Calculated results with some random noise added

According to approximate HSE06, the complex formed by Lu replacing Hf and Sc replacing Hf in monoclinic hafnia (remark: the host may rearrange around Lu_Hf–Sc_Hf(+1)) has a transition level ε(+1/0) measured from the VBM of 0.34 eV.